# Learned estimates of DFT results for materials that may not exist

formula	space group	case	theory	remark	result
I4/mcm Ta<sub>2</sub>Ni (211)/R3m indium monoselenide (0001)	-	-	ML-r2SCAN+rVV10 with HSE06 band edges	this method failed a lab check	electron barrier height 0.7 eV
Cs3AsTeSeS2	P21/c	(100) surface	ML-r²SCAN	-	E<sub>vac</sub> − E<sub>VBM</sub> 4.5 eV